Estimates for ideal, clean interfaces

Formula; Method; Remark; Work of separation [J/m²]
cubic LaTe(100)/cubic Sc4C3(100); ML-estimated r²SCAN+rVV10; this method failed a lab check: work of separation; 1.2